Estimates, from a fitted model

Correction: the ML-estimated highest phonon frequency of Sr2PI is 221 cm⁻¹.
Importantly, the ML-estimated highest zone-centre phonon frequency of SiGeSe3 is 490 cm-1.
The ML-estimated highest optical phonon frequency of Sn2Yb is of order 164 cm⁻¹.
In contrast, MoCa3O6 has an ML-estimated highest phonon frequency ω_max of 730 cm^-1.